Estimates, from a fitted model

For each compound: ML-estimated lattice parameter [Å]; ML-estimated Debye θ [K]; ML-estimated mean atomic volume [Å^3]
P63/mmc Ti3Ca | 5.624, 348, 21.5
P42/mnm Ca2LiCoO2 | 5.525, 425, 15.08
Bi2Ag2Ga2S3Cl8 (No. 190) | 8.28, 173, 25.7
Cl6CsRhZn (No. 227) | 10.38, 182, 26.3
LiSi2Pd2 (No. 127) | 6.050, 314, 14.52
Ca4KSbO7 (No. 186) | 7.42, 497, 13.93
(AsH4)3NbC8 (No. 121) | 9.35, 245, 11.96
P63/mmc AgVSe2 | 3.676, 196, 19.36